Machine-learning estimates, not calculations

Fd-3m Si(111) on P-3m1 Nd2O3(0001) by ML-estimated r²SCAN+rVV10 -> W_sep 1.4 J/m^2
Ca2Ge(100) (Pnma) on Na2PtO2(001) (Immm) by ML-estimated r²SCAN+rVV10 -> W_sep 1.3 J/m^2
Ti3Al(20-21) (P63/mmc) on Pt2B(0001) (P63/mmc) by ML-estimated r²SCAN+rVV10 -> W_sep 5 J/m^2
Fe(111) (Im-3m) on Ni3N(0001) (P6322) by ML-estimated r²SCAN+rVV10 -> W_sep 4 J/m^2
Pt3Ge(112) (I4/mcm) on HfMo2(110) (Fd-3m) by ML-estimated r²SCAN+rVV10 -> W_sep 5.8 J/m^2
Sc3InN(100) (Pm-3m) on FePd(101) (P4/mmm) by ML-estimated r²SCAN+rVV10 -> W_sep 3.2 J/m^2
SrMg(100) (Pm-3m) on Pd3Sn(111) (Pm-3m) by ML-estimated r²SCAN+rVV10 -> W_sep 2.2 J/m^2
YAlO3(001) (Pnma) on PbS(110) (Fm-3m) by ML-estimated r²SCAN+rVV10 -> W_sep 0.8 J/m^2
Ni3Sn4(100) (C2/m) on Pt2Si3(0001) (P63/mmc) by ML-estimated r²SCAN+rVV10 -> W_sep 2.8 J/m^2
Al(110) (Fm-3m) on PrHg(111) (Pm-3m) by ML-estimated r²SCAN+rVV10 -> W_sep 2.1 J/m^2
WB(112) (I41/amd) on YSi2(001) (I41/amd) by ML-estimated r²SCAN+rVV10 -> W_sep 2.8 J/m^2
P63/mmc Ta3AlC2(0001) on I4/mmm Pt2Si(101) by ML-estimated r²SCAN+rVV10 -> W_sep 4.2 J/m^2